A fitted model's guesses for known or invented materials:

Calculations on rhombohedral ZrCl2(0001)/tetragonal CuInSe2(101) with ML-r²SCAN+rVV10 (remark: this method failed a lab check) yield an interface separation energy of 0.17 J m⁻².
With ML-r²SCAN+rVV10, we obtain for cubic Bi2Sn2O7(110)/tetragonal FePt(001) (remark: this method failed a lab check) an interface separation energy of 2.19 J m⁻².
With ML-r²SCAN+rVV10, we obtain for monoclinic Pt6Si5(001)/tetragonal ZrSiO4(110) (remark: this method failed a lab check) an interface separation energy of 1.07 J m⁻².
With ML-r²SCAN+rVV10, we obtain for orthorhombic IrGe(001)/cubic ZrO2(110) (remark: this method failed a lab check) an interface separation energy of 1.48 J m⁻².
With ML-r²SCAN+rVV10, we obtain for cubic PbF2(111)/rhombohedral BaGeF6(11-20) (remark: this method failed a lab check) an interface separation energy of 0.47 J m⁻².
With ML-r²SCAN+rVV10, we obtain for orthorhombic ZrSi2(021)/tetragonal BaSe3(100), coincidence cell 2 (remark: this method failed a lab check) an interface separation energy of 1.48 J m⁻².
Calculations on cubic MgAu(110)/cubic TiW(110) [bcc (110)] with ML-r²SCAN+rVV10 (remark: this method failed a lab check) yield an interface separation energy of 3.08 J m⁻².
With ML-r²SCAN+rVV10, we obtain for P63/mmc NbSe2(0001) on Pnma NiGe(101) (remark: this method failed a lab check) an interface separation energy of 1.31 J m⁻².
With ML-r²SCAN+rVV10, we obtain for SiC(110) [F-43m]/rhombohedral KHoS2(0001) (remark: this method failed a lab check) an interface separation energy of 0.35 J m⁻².
Calculations on tetragonal Ba2ZnN2(001)/orthorhombic DyCl3(001) with ML-r²SCAN+rVV10 (remark: this method failed a lab check) yield an interface separation energy of 0.45 J m⁻².
Calculations on rhombohedral IrF3(10-14)/orthorhombic SrHfO3(001) with ML-r²SCAN+rVV10 (remark: this method failed a lab check) yield an interface separation energy of 3.09 J m⁻².
Calculations on P63/mmc Mg(0001) on I-42d CuBSe2(101) with ML-r²SCAN+rVV10 (remark: this method failed a lab check) yield an interface separation energy of 1.18 J m⁻².
With ML-r²SCAN+rVV10, we obtain for cubic RbF(100)/tetragonal BaTiO3(110), coincidence cell 2 (remark: this method failed a lab check) an interface separation energy of 0.54 J m⁻².
Calculations on orthorhombic SrSn(001)/cubic Ca3BiN(110), coincidence cell 2 with ML-r²SCAN+rVV10 (remark: this method failed a lab check) yield an interface separation energy of 0.85 J m⁻².
Calculations on I41md NbP(103) on I4/mmm NbGa3(101) with ML-r²SCAN+rVV10 (remark: this method failed a lab check) yield an interface separation energy of 2.64 J m⁻².
With ML-r²SCAN+rVV10, we obtain for P4/mmm PdHg(101) on I4/mmm Ba2ZrO4(110) (remark: this method failed a lab check) an interface separation energy of 0.89 J m⁻².
With ML-r²SCAN+rVV10, we obtain for I4/mmm In(110) on Pnma TiSi(210) (remark: this method failed a lab check) an interface separation energy of 1.48 J m⁻².
Calculations on cubic LaAlO3(110)/hexagonal SrAgP(0001) with ML-r²SCAN+rVV10 (remark: this method failed a lab check) yield an interface separation energy of 0.73 J m⁻².
Calculations on trigonal SnS2(0001)/cubic RbF(100) with ML-r²SCAN+rVV10 (remark: this method failed a lab check) yield an interface separation energy of 0.19 J m⁻².
Calculations on hexagonal NiSb(10-10)/trigonal Nd2O2Se(0001) with ML-r²SCAN+rVV10 (remark: this method failed a lab check) yield an interface separation energy of 0.48 J m⁻².
With ML-r²SCAN+rVV10, we obtain for trigonal PtS2(0001)/cubic Cu3TaSe4(110) (remark: this method failed a lab check) an interface separation energy of 0.44 J m⁻².
Calculations on P63/mmc Mg(0001) on C2/m MnPS3(001) with ML-r²SCAN+rVV10 (remark: this method failed a lab check) yield an interface separation energy of 0.43 J m⁻².
Calculations on monoclinic ZrSe3(001)/cubic InP(100) with ML-r²SCAN+rVV10 (remark: this method failed a lab check) yield an interface separation energy of 0.41 J m⁻².
With ML-r²SCAN+rVV10, we obtain for cubic Mo3Ge(100)/cubic Mo(100), coincidence cell 2 (remark: this method failed a lab check) an interface separation energy of 5.31 J m⁻².
With ML-r²SCAN+rVV10, we obtain for hexagonal Er(0001)/cubic BaSnO3(110) (remark: this method failed a lab check) an interface separation energy of 4.43 J m⁻².
With ML-r²SCAN+rVV10, we obtain for trigonal Er2O2Se(01-11)/cubic YMg(110) (remark: this method failed a lab check) an interface separation energy of 1.32 J m⁻².
With ML-r²SCAN+rVV10, we obtain for trigonal BaMg2Bi2(0001)/rhombohedral In2Se3(0001) (remark: this method failed a lab check) an interface separation energy of 0.80 J m⁻².
With ML-r²SCAN+rVV10, we obtain for cubic BaO(100)/tetragonal Ba3SiO5(110) (remark: this method failed a lab check) an interface separation energy of 0.97 J m⁻².
Calculations on rhombohedral LiNbO3(11-20)/cubic RbCl(110) with ML-r²SCAN+rVV10 (remark: this method failed a lab check) yield an interface separation energy of 0.51 J m⁻².
Calculations on hexagonal InN(11-20)/cubic Ir(111) with ML-r²SCAN+rVV10 (remark: this method failed a lab check) yield an interface separation energy of 2.83 J m⁻².
Calculations on F-43m BAs(110) on Pm-3m RbHgF3(100) with ML-r²SCAN+rVV10 (remark: this method failed a lab check) yield an interface separation energy of 1.99 J m⁻².
With ML-r²SCAN+rVV10, we obtain for orthorhombic GeF2(101)/rhombohedral Ni3Se2(10-11) (remark: this method failed a lab check) an interface separation energy of 0.47 J m⁻².